To the reader: each result here is what a machine-learned model estimates the named functional would give, not a calculation or measurement. Some random noise has been added.

Question: For C on Si's site next to interstitial Mn in diamond cubic Si (Fd-3m), what is the complex binding energy (neutral pair from neutral constituents, positive = bound) in ML-HSE? Answer: 0.4 eV.
With the ML-HSE functional, the interstitial detachment energy (cost of moving the added interstitial far from the cluster, all species neutral) for the C_i defect attached to the dopant-decorated vacancy SnV in Ge works out to 4.2 eV.
At the ML-HSE level, the binding energy for neutral pair from neutral constituents (isolated defects minus complex) for a complex of a beryllium substitutional on silicon and a cadmium substitutional on silicon in zinc-blende Si0.5Ge0.5 (alloy in an ordered configuration) is about 0.9 eV.
For reference, the ML-HSE incremental binding energy (separate cluster and interstitial minus the combined complex, all neutral) for the defect in diamond cubic Si (Fd-3m) made by adding one Hf atom in an interstitial position to a complex of one vacancy and three B on adjoining lattice sites is about 4.8 eV.
For Al on Ge's site next to Sc on Si's site in zinc-blende SiGe (F-43m, an ordered alloy), ML-HSE gives the binding energy (positive if they attract) (between neutral defects) as 0.4 eV.
If ML-HSE is used for the defect in diamond cubic Si made by adding a single W interstitial to the dopant-decorated vacancy Al4V, the resulting trapping energy (energy released when the neutral cluster binds one more neutral interstitial) is about 2.5 eV.
Within the ML-HSE approximation, the cumulative binding energy for the vacancy-dopant cluster Sb2Zn2V in Si-I (remark: all defects neutral) takes the value about 7.0 eV.
The ML-HSE data give the binding energy for neutral pair from neutral constituents (positive means attraction) for a vacancy of Si next to Ru on Si's site in zinc-blende SiGe (F-43m, an ordered alloy) as 0.5 eV.
For the pair binding energy (positive = bound) for neutral pair from neutral constituents for W on Ge's site next to interstitial Cl in diamond-cubic Ge (Fd-3m), the ML-HSE value is 0.9 eV.
For the binding energy of the complex for neutral defects (positive = bound) of Au on Ge's site next to interstitial Cu in diamond-cubic Ge (Fd-3m), ML-HSE yields about 1.08 eV.
When a monovacancy with three Al and one Ga substituted in its first shell in diamond-cubic Ge (remark: all defects neutral) is treated with ML-HSE, the total binding energy is about 2.0 eV.
Next is the complex formed when an extra Pd atom between lattice sites joins a vacancy whose nearest neighbours include four Ga in diamond-cubic germanium (No. 227) (remark: all defects neutral), where ML-HSE puts the interstitial-to-cluster binding energy at about 2.89 eV.
System: the lithium–scandium complex (Li_{i}–Sc_{Ge}) in zinc-blende SiGe (F-43m, cubic, ordered arrangement of the alloy atoms); functional: ML-HSE; binding energy (positive if they attract) (between neutral defects): about 1.64 eV.
System: the Bi_Si-C_i complex in silicon-I; functional: ML-HSE; association energy (neutral pair from neutral constituents, energy released on pairing): about 0.77 eV.
When a vacancy decorated with one As and two In on adjacent substitutional sites in Si (remark: all defects neutral) is treated with ML-HSE, the total cluster binding energy is about 5.3 eV.
Going by ML-HSE, the association energy (neutral defects, energy released on pairing) for a substitutional carbon dopant next to a substitutional hafnium dopant in Ge should be 1.37 eV.
